Machine-learning estimates, not calculations

Task: estimate the surrogate r2SCAN+rVV10 result for Sr(111) bonded to La2O3(0001) (remark: this method failed a lab check: a work of adhesion's change between two substrates).
Answer: ideal work of separation 0.71 J/m2

Q: What does surrogate r2SCAN+rVV10 give for Ni3Si(100) [Pm-3m]/Ti2InN(0001) [P63/mmc]?
A: The ideal work of separation is 5.49 J/m2.

Task: estimate the surrogate r2SCAN+rVV10 result for BiInO3(100) [Pna21]/SrSnO3(001) [Pnma].
Answer: ideal work of separation 2.52 J/m2

Task: estimate the surrogate r2SCAN+rVV10 result for CuPd(110) on TiO2(100) (rutile structure) (remark: this method failed a lab check: a work of adhesion's change between two substrates).
Answer: ideal work of separation 0.77 J/m2

Q: What does surrogate r2SCAN+rVV10 give for TmAu(110) [Pm-3m]/LaZn5(11-21) [P6/mmm]?
A: The ideal work of separation is 2.26 J/m2.

Q: What does surrogate r2SCAN+rVV10 give for R-3 Pd20Te7(11-20) on I41md TaAs(103)?
A: The ideal work of separation is 1.97 J/m2.

Task: estimate the surrogate r2SCAN+rVV10 result for P4/nmm HfSiS(001) on Fm-3m Pt(100).
Answer: ideal work of separation 2.06 J/m2

Q: What does surrogate r2SCAN+rVV10 give for HfMo2(100) [Fd-3m]/NdZn(110) [Pm-3m]?
A: The ideal work of separation is 3.18 J/m2.

Q: What does surrogate r2SCAN+rVV10 give for B6As(01-12) [R-3m]/MnPS3(001) [C2/m]?
A: The ideal work of separation is 1.07 J/m2.

Q: What does surrogate r2SCAN+rVV10 give for Sb(0001) bonded to Ti-terminated CaTiO3(010) (remark: this method failed a lab check: a work of adhesion's change between two substrates)?
A: The ideal work of separation is 0.36 J/m2.

Q: What does surrogate r2SCAN+rVV10 give for P42/mnm Ti2N(110) on P4/mmm NbRu(111)?
A: The ideal work of separation is 4.74 J/m2.

Q: What does surrogate r2SCAN+rVV10 give for Cmcm FeAl6(001) on P63/mmc RhTe(10-10)?
A: The ideal work of separation is 1.87 J/m2.